Machine-learning estimates, not calculations

[estimated r2SCAN+rVV10] tetragonal NiF2(110) with a tetragonal ThOS(001) overlayer: work of separation = 0.56 J/m²
[estimated r2SCAN+rVV10] cubic MnS(100) with a cubic LuS(100) overlayer (remark: this method failed a lab check: work of separation): work of separation = 1.54 J/m²
[estimated r2SCAN+rVV10] cubic TaIr3(100) with a hexagonal YSi2(10-11) overlayer: work of separation = 4.8 J/m²
[estimated r2SCAN+rVV10] Fm-3m Pt(100) on Fm-3m Ir(100): work of separation = 5.96 J/m²
[estimated r2SCAN+rVV10] monoclinic Al2O3(100) with a cubic CoCr2O4(100) overlayer: work of separation = 1.01 J/m²
[estimated r2SCAN+rVV10] hexagonal Tm(10-10) with a cubic NiMnSb(111) overlayer: work of separation = 2.73 J/m²
[estimated r2SCAN+rVV10] monoclinic ZrTe3(001) with a trigonal Ag2F(10-10) overlayer: work of separation = 0.73 J/m²
[estimated r2SCAN+rVV10] cubic YNiBi(100) with a hexagonal Mg(0001) overlayer (remark: this method failed a lab check: work of separation): work of separation = 1.43 J/m²